Values estimated by a neural network for materials that may not exist:

When Y₂TeSI₂ in Pmmn is calculated with ML-r²SCAN, the electronic contribution to the dielectric constant from r2SCAN is 5.02.
When Sc₂InGa₃N₆ in Immm is calculated with ML-HSE06, the electronic contribution to the dielectric constant is 7.07.